Machine-learning estimates, not calculations

tetragonal hafnium silicate (I41/amd), C substituting for O complexed with vanadium at an interstitial site | ML-estimated HSE06 (remark: shallow levels aren't counted) | transition level above valence band (+8/+3): 1.45 eV
ZnTe (F-43m), P migration by the interstitial mechanism, zinc-blende, charge -1 | ML-predicted r²SCAN | migration barrier: 0.8 eV
zinc-blende ZnS, diffusion of Zn-site Si via Zn vacancies, q = -2 | ML-estimated HSE06 | migration barrier: 1.8 eV
monoclinic ordered Hf0.5Zr0.5O2 (Pc), La substituting for Zr complexed with Sr substituting for Zr, ordered mixed crystal | estimated HSE06 (remark: shallow levels aren't counted) | transition level below conduction band (0/-1): 4.68 eV